At the ML-r²SCAN level, Pb2OsO4 [C2] (at 300 K) shows an anharmonic phonon linewidth as a percentage of phonon frequency (weighted by heat capacity) of 4.88.
According to ML-r²SCAN, MgRu$_2$O$_6$ [P4$_2$/mnm, No. 136] (for T = 300 K) has an anharmonic phonon linewidth as a percentage of phonon frequency (weighted by heat capacity) of 1.04.
At the ML-r²SCAN+U level, MnScInF$_6$ [P312, No. 149] (for T = 300 K) shows an anharmonic phonon linewidth as a percentage of phonon frequency (weighted by heat capacity) of 7.90.
According to ML-r²SCAN, Ba$_2$InTaO$_6$ [P2$_1$/c, No. 14] (for T = 300 K) has an anharmonic phonon linewidth as a percentage of phonon frequency (weighted by heat capacity) of 2.66.